Surrogate-model predictions for possibly hypothetical materials.

ML-r2SCAN+rVV10 with HSE06 band edges run on Co (10-10)/ML GeSe junction (remark: this method failed a lab check) finished: n-type SBH = 0.82 eV